Q: What does ML-r2SCANh give for La2AlN3 (C2/c)?
A: The predicted VBM–CBM gap is 2.76 eV.

Task: estimate the ML-DFT-r2SCAN result for Na18ScZn3HS13 (P1).
Answer: predicted VBM–CBM gap 3.08 eV

Task: estimate the ML-DFT-r2SCAN result for rhombohedral Co8Pd9Pt12Rh3 (R-3m, no. 166).
Answer: predicted VBM–CBM gap 0.00 eV

Q: What does ML-r2SCAN+U give for orthorhombic TbNi(SO4)(OH)3 (Pnma, no. 62) (remark: 4f levels left out)?
A: The predicted VBM–CBM gap is 4.35 eV.